| crystal | space group | system | theory | remark | result |
|---|---|---|---|---|---|
| rhombohedral Ca3 Gd3 Mg1 Te8 | R-3m, rhombohedral | - | ML-r²SCAN+rVV10 | - | N(E$_{F}$) 0.231 per eV per atom |
| triclinic H$_{9}$C$_{7}$O$_{5}$ | P-1, triclinic | - | ML-DFT-r2SCAN | - | C$_{11}$ 31 GPa |
| Ba4AuCo | F-43m | - | ML-DFT-r2SCAN | - | ε$_{2}$^inter(1.5 eV) 19.7 |
| orthorhombic Ac2 Al1 Cd4 V3 | Pmc2$_{1}$, orthorhombic | - | ML-DFT-r2SCAN | - | lowest bare plasma energy over all polarisations 1.39 eV |
| monoclinic Ag1 Ca2 Hg2 O6 Y1 | P2$_{1}$/m, monoclinic | - | ML-r²SCAN+rVV10 shifted to the HSE06 gap | - | birefringence Δn at 589 nm 0.181 |
| trigonal Ca1 O2 Zn1 | P3$_{1}$21, trigonal | - | ML-DFT-HSE06 | - | refractive index 1.82 |
| trigonal Ag3 Ga14 Pd4 Sr1 | P-3m1, trigonal | - | ML-DFT-PBEsol | - | magnetization M 0.000 μB/atom |
| orthorhombic Ce1 Os1 Si2 | Pnma, orthorhombic | - | ML-DFT-r2SCAN | - | total DOS at the Fermi energy calculated with SOC 0.73 per eV per atom |
| monoclinic Ba2 O6 Ta1 Y1 | P2$_{1}$/c, monoclinic | absolute temperature 300 K | ML-DFT-r2SCAN | - | phononic part of the thermal conductivity 2.08 W m-1 K-1 |
| monoclinic Br6 Li2 Na1 Y1 | C2, monoclinic | - | ML-r²SCAN+rVV10 | - | DOS effective mass m*$_{DOS}$ (holes) 4.2 mₑ |
| tetragonal Be1 Cu2 Se4 Si1 | I-42m, tetragonal | $\mathrm{Cd_{Cu}}$ defect, at the defect's most favorable μ limit | ML-r²SCAN with HSE06 band edges | further charges may be stable | defect formation energy ΔH$_{D}$,q (q = +1, E$_{F}$ = E$_{V}$) 0.35 eV |
| orthorhombic Ba5 Cu2 Mg1 | Immm, orthorhombic | - | ML-DFT-r2SCAN | - | reflectance at 450 nm 42.2 % |
| tetragonal Ba1 S4 Sb2 | P4$_{3}$2$_{1}$2, tetragonal | - | ML-r²SCAN shifted to the HSE06 gap | - | ordinary index n$_{o}$ at 589 nm (E ⊥ c) 3.14 |
| C8H4FNO2 | P21/c | - | ML-r²SCAN+rVV10 | - | estimated minimum direct energy gap 2.23 eV |
| hexagonal Mo3 O12 Rb2 Se1 | P6$_{3}$, hexagonal | absolute temperature 300 K | ML-DFT-r2SCAN | - | phononic part of the thermal conductivity 1.14 W m-1 K-1 |
| monoclinic Al1 Ba1 Bi1 O4 | P2$_{1}$/m, monoclinic | - | ML-r²SCAN shifted to the HSE06 gap | - | absorption threshold for vertical transitions at α = 1 μm⁻¹ 4.39 eV |